Machine-learning estimates, not calculations

[estimated r²SCAN] Y3Al5O12 [Ia-3d], In migration by the interstitial mechanism, garnet, charge +1: migration barrier = 0.78 eV
[ML-HSE] m-HfO2, Be-for-Hf substitution complexed with a Re-for-Hf substitution (remark: shallow levels aren't counted): (+/3+) thermodynamic transition level above the valence band edge = 0.7 eV
[surrogate HSE] wurtzite ZnO [P63mc, No. 186], Na-for-Zn substitution complexed with F in an interstitial position: binding energy Eb (positive = bound) for (Na(Zn)-F(i))^- formed from Na(Zn)^- + F(i)^0 = 0.74 eV
[surrogate HSE] monoclinic ZrO2 [P21/c, No. 14], Cd-for-Zr substitution complexed with a N-for-O substitution: binding energy Eb (positive = bound) for (Cd(Zr)-N(O))^3+ formed from Cd(Zr)^- + N(O)^4+ = 2.96 eV
[ML-HSE] HfZrO4 [Pc], C on Hf's site next to Ti on Hf's site, an ordered alloy: binding energy Eb (positive = bound) for (C(Hf)-Ti(Hf))^6- formed from C(Hf)^4- + Ti(Hf)^2- = -0.49 eV
[estimated r²SCAN] Ga2O3 [C2/m], As migration by the vacancy mechanism, β-phase, on Ga's site, paired with a vacancy of Ga, charge -1: migration barrier = 3.13 eV
[ML-HSE] 4H-SiC, Cl-for-C substitution complexed with a Se-for-C substitution: binding energy Eb (positive = bound) for neutral defects = 0.59 eV
[surrogate HSE] diamond cubic Si [Fd-3m, No. 227], Cr in an interstitial position complexed with Na in an interstitial position (remark: shallow levels aren't counted): (+/2+) thermodynamic transition level below the conduction band edge = 0.48 eV
[ML-estimated HSE] sapphire (Al2O3), La-for-Al substitution complexed with Na in an interstitial position: binding energy Eb (positive = bound) for (La(Al)-Na(i))^+ formed from La(Al)^0 + Na(i)^+ = 0.23 eV
[surrogate HSE] alpha-quartz SiO2, Sn-for-Si substitution complexed with Be in an interstitial position (remark: shallow levels aren't counted): (+/2+) thermodynamic transition level below the conduction band edge = 4.55 eV
[surrogate HSE] w-AlN, Si-for-Al substitution complexed with Cr in an interstitial position: binding energy Eb (positive = bound) for EF at the CBM = 1.45 eV
[ML-HSE] wurtzite GaN [P63mc, No. 186], Y-for-Ga substitution complexed with O in an interstitial position: binding energy Eb (positive = bound) for (Y(Ga)-O(i))^2- formed from Y(Ga)^0 + O(i)^2- = 0.87 eV
[ML-predicted HSE] α-Ge, Te substitutional complexed with a vacancy (remark: shallow levels aren't counted): (0/+) thermodynamic transition level above the valence band edge = 0.02 eV
[ML-estimated HSE] zinc-blende InP [F-43m], Sn on In's site next to interstitial F: binding energy Eb (positive = bound) for neutral defects = 1.53 eV
[ML-predicted HSE] fluorite CaF2, Si-for-F substitution complexed with the Ca vacancy: binding energy Eb (positive = bound) for (Si(F)-V(Ca))^3+ formed from Si(F)^5+ + V(Ca)^2- = 4.92 eV
[estimated r²SCAN] cubic GaP (gallium phosphide) [F-43m, No. 216], Ga-vacancy-assisted migration of Ga-site Ta, zinc-blende, charge state -1: migration barrier = 2.15 eV
[surrogate HSE] tetragonal SrTiO3 [I4/mcm], As on Sr's site next to P on O's site: binding energy Eb (positive = bound) for neutral defects = 2.26 eV